Estimated by a model fitted to DFT

ML-r²SCAN+rVV10 run on Nb4O5 (100) on an In (110) substrate finished: work of separation = 2.04 J/m²
ML-r²SCAN+rVV10 run on TaP (101) on a HfH2 (101) substrate finished: work of separation = 2.92 J/m²
ML-r²SCAN+rVV10 run on Tc (10-11) on an AlN (11-20) substrate (remark: this method failed a lab check: work of separation) finished: work of separation = 2.71 J/m²
ML-r²SCAN+rVV10 run on ThSe (100) on a rhombohedral GeTe (11-20) substrate (remark: this method failed a lab check: work of separation) finished: work of separation = 1.22 J/m²
ML-r²SCAN+rVV10 run on Bi2Ir2O7 (111) on an InTe (111) substrate finished: work of separation = 1.51 J/m²
ML-r²SCAN+rVV10 run on SrCaSi (001) on a Te3SeO8 (001) substrate finished: work of separation = 1.1 J/m²
ML-r²SCAN+rVV10 run on Nb6C5 (110) on a Pt (100) substrate finished: work of separation = 4.6 J/m²
ML-r²SCAN+rVV10 run on LaNi2 (111) on a TiW (100) [bcc (100)] substrate finished: work of separation = 2.84 J/m²
ML-r²SCAN+rVV10 run on Nb3Pt (100) on a Co2MnGe (100) substrate finished: work of separation = 4.92 J/m²
ML-r²SCAN+rVV10 run on Pm-3m Na3OCl(100) on Fm-3m LiI(100) finished: work of separation = 1.1 J/m²
ML-r²SCAN+rVV10 run on film of Sn (100) on Ta-terminated tungsten carbide-structured TaN (10−12) (remark: this method has passed no lab check, and failed one on pairs that react) finished: work of separation = 2.99 J/m²
ML-r²SCAN+rVV10 run on Cu3AsS4 (010) on a KSmS2 (0001) substrate finished: work of separation = 0.26 J/m²
ML-r²SCAN+rVV10 run on film of Pt (111) on ReB2 (10−10) (remark: this method has passed no lab check, and failed one on pairs that react) finished: work of separation = 4.61 J/m²
ML-r²SCAN+rVV10 run on BaMoO3 (110) on a Bi2O2Se (103) substrate (remark: this method failed a lab check: work of separation) finished: work of separation = 1.44 J/m²
ML-r²SCAN+rVV10 run on Co2Si (001) on a BiOF (001) substrate (remark: this method failed a lab check: work of separation) finished: work of separation = 0.85 J/m²
ML-r²SCAN+rVV10 run on YZn (110) on a Pd2Ge (10-10) substrate finished: work of separation = 3.2 J/m²
ML-r²SCAN+rVV10 run on SmRh (111) on a Ta3AlC2 (0001) substrate finished: work of separation = 4.13 J/m²
ML-r²SCAN+rVV10 run on ZrSi2 (010) on a BaCu2S2 (100) substrate (remark: this method failed a lab check: work of separation) finished: work of separation = 2.62 J/m²
ML-r²SCAN+rVV10 run on Pr2O2S (01-11) on a MgTe (11-20) substrate finished: work of separation = 0.52 J/m²
ML-r²SCAN+rVV10 run on Al (110) on a LiI (110) substrate (remark: this method failed a lab check: work of separation) finished: work of separation = 0.3 J/m²
ML-r²SCAN+rVV10 run on Ag3PS4 (010) on a RbTbSe2 (0001) substrate finished: work of separation = 0.33 J/m²
ML-r²SCAN+rVV10 run on Pm-3n Nb3Sn(100) on I4/m Hf5Te4(110) finished: work of separation = 1.83 J/m²
ML-r²SCAN+rVV10 run on Hf2Te (001) on a Ta2B (101) substrate finished: work of separation = 2.69 J/m²
ML-r²SCAN+rVV10 run on Fd-3m YRh2(111) on Pmmn Cu3Al(100) finished: work of separation = 3.18 J/m²